La3Sc2Al3O12 (Ia-3d, No. 230) by ML-HSE06 hybrid DFT → predicted band gap Eg 5.50 eV
Ba3Ra9W4O24 (C2/m, No. 12) by ML-HSE06 hybrid DFT → predicted band gap Eg 3.99 eV
ZrNb2WMoO13 (Pm, No. 6) by ML-HSE06 hybrid DFT → predicted band gap Eg 3.30 eV
CuAuNb2S4 (P-4, No. 81) by ML-HSE06 hybrid DFT → predicted band gap Eg 0.56 eV
Ba6Au3O (Cmc21) by ML-HSE06 hybrid DFT → predicted band gap Eg 0.00 eV
Ho3CoO6 (R-3, No. 148) by ML-HSE06 hybrid DFT (remark: 4f levels left out) → predicted band gap Eg 4.26 eV
Cs5AuI4 (I-42m, No. 121) by ML-HSE06 hybrid DFT → predicted band gap Eg 3.92 eV
GeSbSe4 (C2/m, No. 12) by ML-HSE06 hybrid DFT → predicted band gap Eg 0.00 eV